Estimates, from a fitted model

For each compound: ML-estimated band gap [eV]; ML-estimated average atomic volume [Å³]; ML-estimated formation enthalpy [eV per atom]; ML-estimated θ_D [K]; ML-estimated melting point [K]
MnFeS2 = 1.6, 18.5, -0.76, 290, 1532
CsLi<sub>8</sub>(Fe<sub>7</sub>O<sub>12</sub>)<sub>3</sub> = 1.8, 11.1, -1.83, 510, 1499
monoclinic RbZnSbSe<sub>3</sub> (No. 14) = 1.8, 30, -0.78, 160, 884
Ti<sub>2</sub>Ir<sub>2</sub>O<sub>7</sub> = 1.4, 10.5, -2.09, 490, 1873
InAs0.94Sb0.06 = 0.35, 28, -0.28, 240, 1097
KCs<sub>2</sub>ScF<sub>6</sub> = 9.5, 19.4, -3.60, 260, 1213
Ga<sub>0.98</sub>Al<sub>0.02</sub>As = 1.4, 23, -0.41, 340, 1421
tetragonal Lu<sub>0.25</sub>Tm<sub>0.75</sub>VO<sub>4</sub> (No. 141) = 3.7, 13.0, -3.17, 420, 2006
Rb<sub>3</sub>Gd<sub>3</sub>SnS<sub>8</sub> = 2.8, 28, -1.82, 210, 1448
CdSnSb<sub>2</sub> = 0.09, 34, -0.05, 200, 679
MoSe<sub>1.99</sub>S<sub>0.01</sub> = 1.4, 20, -0.80, 250, 1513
BrHg<sub>3</sub>PS<sub>4</sub> = 2.6, 24, -0.35, 160, 796
BaLi<sub>3</sub>MnN<sub>3</sub> = 1.0, 12.7, -0.70, 430, 1296
Na<sub>2</sub>Cd<sub>0.15</sub>Cu<sub>0.85</sub>Cl<sub>4</sub> = 2.3, 23, -1.55, 230, 678
Na<sub>1.5</sub>K<sub>3.5</sub>GdMo<sub>4</sub>O<sub>16</sub> = 3.7, 16.7, -2.36, 310, 1176
Li<sub>0.27</sub>K<sub>0.73</sub>AsSe<sub>2</sub> = 1.8, 28, -0.66, 170, 699
YPr0.4Bi1.6ClO4 = 2.4, 16.7, -2.42, 300, 1520
Mg<sub>0.01</sub>Ga<sub>0.99</sub>P<sub>0.99</sub>S<sub>0.01</sub> = 2.3, 20, -0.52, 430, 1613
Na<sub>3</sub>Ba<sub>3</sub>InP<sub>4</sub> = 1.5, 28, -0.89, 250, 1341
Cs2AgBi0.29Sb0.71Br6 = 2.1, 36, -1.23, 140, 805
WSe<sub>0.4</sub>S<sub>1.6</sub> = 2.0, 18.3, -0.86, 250, 1625
Co(BrO3)2 = 3.7, 14.7, -0.27, 250, 583
InK<sub>0.15</sub>Ag<sub>0.85</sub>S<sub>2</sub> = 1.9, 22, -0.61, 220, 1141
Gd<sub>1.2</sub>Ho<sub>0.8</sub>TiZnO<sub>6</sub> = 3.7, 11.8, -3.30, 440, 1907
In<sub>2</sub>SiPbSe<sub>6</sub> = 1.8, 27, -0.58, 180, 1063
RbNi<sub>2</sub>BO<sub>3</sub>Cl<sub>2</sub> = 3.6, 18.0, -1.79, 270, 1216
monoclinic Ti<sub>2</sub>Ni(NO<sub>5</sub>)<sub>2</sub> (No. 14) = 2.8, 11.7, -1.59, 450, 980
Lu<sub>0.24</sub>Yb<sub>0.76</sub>VO<sub>4</sub> = 3.7, 12.9, -3.15, 420, 2068
Cs3Sb1.5Bi0.5Cl9 = 2.8, 33, -1.59, 150, 889
Fe<sub>2</sub>PbS<sub>4</sub> = 0.72, 21, -0.51, 220, 1137
SbPb<sub>2</sub>AsS<sub>5</sub> = 1.6, 25, -0.37, 190, 872
Cu<sub>0.92</sub>Ag<sub>0.08</sub>AlS<sub>2</sub> = 3.4, 18.6, -1.00, 370, 1487